Learned estimates of DFT results for known or invented materials.

ML-r2SCAN+rVV10 and r2SCAN run on Sc2Al2Se3S3 (P2/c) finished: hole polaron mass = 1.16 m_e
ML-r2SCAN+rVV10 and r2SCAN run on NaTmTe2 (R-3m, No. 166) finished: hole polaron mass = 0.66 m_e